Machine-learning estimates, not calculations

3C-SiC, I substituting Si and migrating via a Si vacancy, q = +3 by surrogate r2SCAN -> migration barrier 6 eV
m-ZrO2, substitutional Ga on the Zr site immediately neighbouring a single C atom replacing Zr by estimated HSE06 (remark: shallow levels aren't counted) -> transition level above valence band (+3/+2) 0.45 eV
monoclinic HfO2 [P21/c], substitutional tungsten on the hafnium sublattice paired with tungsten substituting for hafnium by ML-HSE06 -> binding energy for W_Hf(+1) + W_Hf(+2) → W_Hf–W_Hf(+3) -0.14 eV
α-Al2O3, Cr at an interstitial site in the first coordination shell of the B_Al substitutional defect by surrogate HSE06 (remark: shallow levels aren't counted) -> location of ε(+2/+1) above the valence band edge 3.66 eV
silicon, Pd substituting for Si next to interstitial Na by ML-predicted HSE06 -> binding energy in the neutral charge state 0.86 eV